Properties predicted by machine learning for possibly hypothetical materials:

ML-r²SCAN+rVV10 with HSE06 band edges predicts that TiSe2(0001) [P-3m1] deposited on SiB3(010) [Imma] (remark: this method failed a lab check) has a φBp of 1.38 eV.
ML-r²SCAN+rVV10 with HSE06 band edges predicts that Pr(0001) [P63/mmc] deposited on Cu2CdSiSe4(010) [Pmn21] (remark: this method failed a lab check; 4f levels left out) has a φBp of 1.13 eV.
ML-r²SCAN+rVV10 with HSE06 band edges gives Pa-3 CuS2(110) on R-3 BaSnF6(10-10) (remark: this method failed a lab check) a φBp of 5.95 eV.
ML-r²SCAN+rVV10 with HSE06 band edges gives Ag2F(10-10) [P-3m1] deposited on MgSiAs2(100) [I-42d], fit 3 (remark: this method failed a lab check) a φBp of 0.47 eV.
ML-r²SCAN+rVV10 with HSE06 band edges gives ErSb(100) [Fm-3m] deposited on Al2O3(100) [C2/m], fit 2 (remark: this method failed a lab check; 4f levels left out) a φBp of 4.54 eV.
ML-r²SCAN+rVV10 with HSE06 band edges predicts that Pb(100) [Fm-3m] deposited on Se(10-10) [P3121] (remark: this method failed a lab check) has a φBp of 0.82 eV.
ML-r²SCAN+rVV10 with HSE06 band edges predicts that PrCd(111) [Pm-3m] deposited on ZrMo2O8(001) [C2/c] (remark: this method failed a lab check; 4f levels left out) has a φBp of 3.98 eV.
ML-r²SCAN+rVV10 with HSE06 band edges gives Zr5Si3(10-10) [P63/mcm] deposited on SrHfO3(010) [Pnma] (remark: this method failed a lab check) a φBp of 4.44 eV.
ML-r²SCAN+rVV10 with HSE06 band edges gives NbN(10-11) [P-6m2] deposited on InGaN2(010) [Pmc21] [wurtzite (10-10)] (remark: this method failed a lab check) a φBp of 1.83 eV.
ML-r²SCAN+rVV10 with HSE06 band edges predicts that SrHg(110) [Pm-3m] deposited on CaO(100) [Fm-3m] (remark: this method failed a lab check) has a φBp of 3.64 eV.
ML-r²SCAN+rVV10 with HSE06 band edges gives Nb3Sn(111) [Pm-3n] deposited on AlInP2(100) [P-4m2] [zincblende (110)] (remark: this method failed a lab check) a φBp of 1.14 eV.
ML-r²SCAN+rVV10 with HSE06 band edges predicts that Ti3Al(20-21) [P63/mmc] deposited on CaMnO3(100) [Pnma] (remark: this method failed a lab check) has a φBp of 2.44 eV.
ML-r²SCAN+rVV10 with HSE06 band edges gives TaAs2(20-1) [C2/m] deposited on SrO(100) [Fm-3m] (remark: this method failed a lab check) a φBp of 1.87 eV.
ML-r²SCAN+rVV10 with HSE06 band edges predicts that Mo(110) [Im-3m] deposited on ZrNbO4(110) [P2/c], fit 3 (remark: this method failed a lab check) has a φBp of 1.35 eV.
ML-r²SCAN+rVV10 with HSE06 band edges predicts that Ag(111) [Fm-3m] deposited on Ag2ZnSiS4(010) [Pc] (remark: this method failed a lab check) has a φBp of 1.69 eV.
ML-r²SCAN+rVV10 with HSE06 band edges gives TiRu(110) [Pm-3m] deposited on SnO2(100) [P42/mnm] (remark: this method failed a lab check) a φBp of 3.37 eV.